# Neural-network predictions for materials that may not exist (not simulated directly)

According to ML-r²SCAN on a learned potential's paths, O vacancy migration in CaIrO3 (space group C2/c) (path: the easiest) has a migration barrier of 1.98 eV.
At the ML-r2SCAN level, a-HfSiO4 with an AlIn overlayer (remark: a learned potential made the glass; this method failed a lab check) shows an effective work function of 4.05 eV.
According to ML-B3LYP, ScOBr (space group Pnma) (remark: without LO-TO splitting) has a highest zone-center phonon frequency of 605 cm⁻¹.
At the ML-r²SCAN+rVV10 level, a ZrNi3(0001)/Zr3GeO8(001) stack (remark: this method failed a lab check) shows a work of separation of 2.23 J/m².
According to ML-r2SCAN, the ZrZn2–Si(110) interface has an interface energy of 0.28 J/m².
According to ML-r2SCAN, La3Ti2N6 (114) (space group I4/mmm) has a work function of 2.95 eV.
At the ML-r2SCAN level, Tl5Pb4 (space group I4/mmm) shows a plasma frequency of 5.72 eV.
According to ML-HSE06 with spin–orbit coupling, the junction between In0.25Ga0.75As0.6875Sb0.3125 and InP, pseudomorphic on GaSb(110) (remark: this method failed a lab check) has an electron barrier from the first layer into the second of 0.17 eV.
According to ML-r²SCAN+rVV10 with HSE06 band edges, AgAlO2(11-20) grown on NdNbO4(110) (remark: 4f levels left out) has a valence offset (film less substrate) of 0.96 eV.
At the ML-r²SCAN+rVV10 level, Ga2InN3 (100) (space group Cmc21) shows an ionization potential of 5.77 eV.
At the ML-r2SCAN level, Li9Mg3Cu3TeSe8 (space group P21/c) shows a bulk modulus of 42.9 GPa.
According to ML-r²SCAN+rVV10, Te16S9O9 (space group R-3m) has a bulk modulus of 20.7 GPa.
At the ML-r²SCAN+rVV10 level, the (111) surface of Ca3MgTe4 (space group P4/mmm) (from the bulk band edges) shows an ionization potential of 4.74 eV.
According to ML-r2SCAN, Sr2VC3 (space group P-6m2) has a formation energy of -0.09 eV per atom.
According to ML-r2SCAN, amorphous SiO2/HfO2 with an oxide layer of 75% Sr and 25% Be (remark: a learned potential made the glass; this method failed a lab check; the HfO2 is largely crystalline) has a threshold shift of -0.956 V.
According to ML-r²SCAN+rVV10, AgAu(OH)2 (10-1) (space group P21/m) has an ionization potential of 4.98 eV.
According to ML-HSE06, Cs3Sb (space group P63cm) has a predicted band gap of 0.83 eV.
At the ML-r²SCAN+rVV10 level, bilayer ZrTe (remark: this method failed a lab check) shows a work of separation of 0.493 J/m².
At the ML-r2SCAN level, Ag2Se2O7 (space group P-1) shows a hole mass of 5.9 m_e.
According to ML-r²SCAN+rVV10, Ca2MgAuSb2 (space group P-6m2) has a bulk modulus of 51.1 GPa.
According to ML-r²SCAN+rVV10, a Zn2PN3(100)/TlCl(110) stack (remark: this method failed a lab check) has a work of separation of 0.66 J/m².
According to ML-r²SCAN+rVV10, a MoSi2(110)/WS2(0001) stack (remark: this method failed a lab check) has a work of separation of 0.65 J/m².
At the ML-HSE06 with spin–orbit coupling level, GaSb/In0.25Al0.1875Ga0.5625As0.6875Sb0.3125 on AlSb(001) (remark: this method failed a lab check) shows an electron barrier from the first layer into the second of -0.42 eV.
According to ML-r2SCAN, AgZn2AlSe4 (001) (space group I-4) (from the bulk band edges) has an ionization potential of 5.87 eV.